These calculated values have been blurred a little, so none is exact

[approximate HSE06] beta-Ga2O3, S_O substitutional defect and one Si atom in place of a host Ga atom on neighbouring sites (remark: S_O–Si_Ga(+7) may not be converged; the host may rearrange around S_O–Si_Ga(+7); S_O(+4) may not be converged; the host may rearrange around S_O(+4)): pair binding energy for a Fermi level at the host's own trapped hole's level = -1.63 eV
[approximate HSE06] InGaZnO4 in P2/m, complex of tin in place of one gallium atom and a V_In vacancy, an ordered alloy (remark: Sn_Ga–v_In(+2) can rearrange into a lower defect; the host may rearrange around Sn_Ga–v_In(+2); a lower state of Sn_Ga–v_In(+2) may be missing; Sn_Ga–v_In can rearrange into a lower defect; the host may rearrange around v_In(0)): binding energy (positive if they attract) (Sn_Ga(+1) + v_In(0) + h⁺ → Sn_Ga–v_In(+2)) = 0.93 eV
[approximate HSE06] monoclinic ZrO2 in P21/c, Ge on Zr's site next to Sr on Zr's site (remark: the host may rearrange around Ge_Zr–Sr_Zr(+1); a lower state of Ge_Zr–Sr_Zr(+1) may be missing; the host may rearrange around Sr_Zr(0)): binding energy (positive if they attract) (Ge_Zr(+1) + Sr_Zr(0) → Ge_Zr–Sr_Zr(+1)) = 1.25 eV
[approximate HSE06] zinc-blende GaAs, Mg_Ga-H_i pair: energy released by the reaction Mg_Ga(-1) + H_i(+1) → Mg_Ga–H_i(0) = 0.8 eV
[approximate HSE06] wurtzite AlN, nearest-neighbor pair of lithium in place of one aluminum atom and a Ge_Al substitution: binding energy (positive if they attract) (Ge_Al(+1) + Li_Al(0) → Ge_Al–Li_Al(+1)) = 0.2 eV
[approximate HSE06] wurtzite ZnO, Al on Zn's site next to a vacancy of O: binding energy (attraction positive) for Al_Zn(+1) + v_O(0) → Al_Zn–v_O(+1) = -1.7 eV
[approximate HSE06] bulk hexagonal BN, C on N's site next to a vacancy of B (remark: C_N–v_B(+2) can rearrange into a lower defect; C_N–v_B can rearrange into a lower defect; v_B can rearrange into a lower defect): pair binding energy for a Fermi level at the valence band's top = 7.59 eV
[approximate HSE06] tetragonal SnO, F substituting for O with the Ga-on-Sn substitution as its nearest neighbour: binding energy for F_O(+1) + Ga_Sn(-1) → F_O–Ga_Sn(0) = 0.14 eV
[approximate HSE06] θ-Al2O3 in C2/m, fluorine atom occupying an oxygen site paired with a missing aluminum atom (remark: v_Al(+2) can rearrange into a lower defect; the host may rearrange around v_Al(+2)): binding energy evaluated at the valence band's top = 0.02 eV
[approximate HSE06] 4H-SiC, single F interstitial in the first coordination shell of Cl on the C sublattice: fixed-charge binding energy (q = +2) = 2.11 eV
[approximate HSE06] HfZrO4 in Pc, substitutional Y on the Zr site with N at a site normally held by O as its nearest neighbour, an ordered alloy (remark: the host may rearrange around N_O–Y_Zr(+6); N_O–Y_Zr(+6) may not be converged; the host may rearrange around N_O(+7); N_O(+7) may not be converged; the host may rearrange around Y_Zr(+1)): binding energy (positive if they attract) (Fermi level at the host's own trapped hole's level) = 0.93 eV
[approximate HSE06] wurtzite GaN, substitutional Li on the Ga sublattice next to a Mg atom occupying a Ga site: fixed-charge binding energy for Li_Ga(-1) + Mg_Ga(-1) → Li_Ga–Mg_Ga(-2) = -0.32 eV